Estimated by a model fitted to DFT

{"formula": "AlN", "case": "Mn–N defect pair (Mn_Al–N_i)", "xc": "surrogate HSE06 hybrid DFT", "remark": "shallow levels aren't counted", "(+/2+) thermodynamic transition level above the valence band edge [eV]": 0.57}
{"formula": "bixbyite In2O3", "case": "C–O defect pair (C_O–O_i)", "xc": "surrogate HSE06 hybrid DFT", "remark": "shallow levels aren't counted", "(4+/5+) thermodynamic transition level above the valence band edge [eV]": 0.57}
{"formula": "monoclinic HfO2", "sg": "P2_1/c", "case": "Ca–P defect pair (CaHf–PO)", "xc": "estimated HSE06 hybrid DFT", "remark": "shallow levels aren't counted", "(+/3+) thermodynamic transition level above the valence band edge [eV]": 2.4}
{"formula": "4H-SiC", "case": "B–Sn defect pair (BSi–SnC)", "xc": "ML-HSE06 hybrid DFT", "remark": "shallow levels aren't counted", "(−/0) thermodynamic transition level above the valence band edge [eV]": 1.56}
{"formula": "Si", "case": "C–Li defect pair (C_i–Li_i)", "xc": "surrogate HSE06 hybrid DFT", "remark": "shallow levels aren't counted", "(0/+) thermodynamic transition level above the valence band edge [eV]": 0.52}